Values estimated by a neural network for possibly hypothetical materials.

When La2OBr3 (space group C2/m) is calculated with ML-r2SCAN+rVV10, the mass density is 5.2 g/cc. We ran ML-r2SCAN on Ca15Al6Ga4Sn15 (space group P1) and found that its R(550 nm) is 55 %.